ML-r2SCAN shifted to the HSE06 gap predicts that Rb2MnCdF6 (P-1) has a refractive index at 589 nm of 1.53.

ML-r2SCAN shifted to the HSE06 gap+SOC predicts that Li2CdW2O8 (P-1) has a refractive index at 589 nm of 2.14.